{"compound": "tetragonal Sr2BaF6", "space_group": "I4/mmm", "system": "chlorine replacing fluorine, in the growth that favours it most", "method": "ML-r2SCAN with HSE06 band edges", "remark": "further charges may be stable", "formation energy E_f of the defect with charge +1 for a Fermi level at the top of the valence band [eV]": -0.84}
{"compound": "tetragonal AlMg2AgS4", "space_group": "I-42m", "system": "germanium replacing magnesium, in the growth that favours it most", "method": "ML-r2SCAN with HSE06 band edges", "remark": "further charges may be stable", "formation energy E_f of the defect with charge +1 for a Fermi level at the top of the valence band [eV]": -0.13}
{"compound": "RbAgMgS2", "space_group": "Cmme", "system": "Mg vacancy, in the growth that favours it most", "method": "ML-r2SCAN with HSE06 band edges", "remark": "further charges may be stable", "formation energy E_f of the defect with charge +1 for a Fermi level at the top of the valence band [eV]": 2.03}
{"compound": "orthorhombic InNaTe2", "space_group": "Ibam", "system": "tellurium on the indium site, in the growth that favours it most", "method": "ML-r2SCAN with HSE06 band edges", "remark": "further charges may be stable", "formation energy E_f of the defect with charge +1 for a Fermi level at the top of the valence band [eV]": 0.58}
{"compound": "monoclinic Ga2Si2O7", "space_group": "P21/c", "system": "magnesium replacing gallium, in the growth that favours it most", "method": "ML-r2SCAN with HSE06 band edges", "remark": "further charges may be stable", "formation energy E_f of the defect with charge +1 for a Fermi level at the top of the valence band [eV]": 1.58}
{"compound": "hexagonal MgTe", "space_group": "P-62m", "system": "native tellurium interstitial, in the growth that favours it most", "method": "ML-r2SCAN with HSE06 band edges", "remark": "further charges may be stable", "formation energy E_f of the defect with charge +1 for a Fermi level at the top of the valence band [eV]": 0.94}
{"compound": "tetragonal Ag5CsTe3", "space_group": "P42/mnm", "system": "strontium replacing silver, in the growth that favours it most", "method": "ML-r2SCAN+rVV10 with HSE06 band edges", "remark": "further charges may be stable", "formation energy E_f of the defect with charge +1 for a Fermi level at the top of the valence band [eV]": 1.12}
{"compound": "orthorhombic CuYS2", "space_group": "Pnma", "system": "hydrogen interstitial, in the growth that favours it most", "method": "ML-r2SCAN with HSE06 band edges", "remark": "further charges may be stable", "formation energy E_f of the defect with charge +1 for a Fermi level at the top of the valence band [eV]": 0.43}
{"compound": "monoclinic Ca4Si2O7F2", "space_group": "P21/c", "system": "iridium replacing calcium, in the growth that favours it most", "method": "ML-r2SCAN with HSE06 band edges", "remark": "further charges may be stable", "formation energy E_f of the defect with charge +1 for a Fermi level at the top of the valence band [eV]": -0.90}
{"compound": "monoclinic Hg2SiSe2S2", "space_group": "C2", "system": "missing mercury atom, in the growth that favours it most", "method": "ML-r2SCAN+rVV10 with HSE06 band edges", "remark": "further charges may be stable", "formation energy E_f of the defect with charge +1 for a Fermi level at the top of the valence band [eV]": 1.48}
{"compound": "tetragonal ordered Zn0.75Mg0.25S", "space_group": "I-42m", "system": "fluorine replacing sulfur, in the growth that favours it most", "method": "ML-r2SCAN with HSE06 band edges", "remark": "further charges may be stable", "formation energy E_f of the defect with charge +1 for a Fermi level at the top of the valence band [eV]": -0.51}
{"compound": "orthorhombic ordered Ga0.2Al0.8P", "space_group": "Imm2", "system": "zinc replacing gallium, in the growth that favours it most", "method": "ML-r2SCAN with HSE06 band edges", "remark": "further charges may be stable", "formation energy E_f of the defect with charge +1 for a Fermi level at the top of the valence band [eV]": 1.67}
{"compound": "monoclinic Cd3Te2Se", "space_group": "Cc", "system": "lithium replacing cadmium, in the growth that favours it most", "method": "ML-r2SCAN+rVV10 with HSE06 band edges", "remark": "further charges may be stable", "formation energy E_f of the defect with charge +1 for a Fermi level at the top of the valence band [eV]": 1.51}
{"compound": "orthorhombic AlSr3P3", "space_group": "Pnma", "system": "phosphorus on the aluminum site, in the growth that favours it most", "method": "ML-r2SCAN with HSE06 band edges", "remark": "further charges may be stable", "formation energy E_f of the defect with charge +1 for a Fermi level at the top of the valence band [eV]": 0.90}
{"compound": "monoclinic TaLaO4", "space_group": "C2/c", "system": "hydrogen interstitial, in the growth that favours it most", "method": "ML-r2SCAN with HSE06 band edges", "remark": "further charges may be stable", "formation energy E_f of the defect with charge +1 for a Fermi level at the top of the valence band [eV]": -2.12}
{"compound": "monoclinic Ca6K2Si4O15", "space_group": "P2/c", "system": "strontium replacing potassium, in the growth that favours it most", "method": "ML-r2SCAN with HSE06 band edges", "remark": "further charges may be stable", "formation energy E_f of the defect with charge +1 for a Fermi level at the top of the valence band [eV]": -3.61}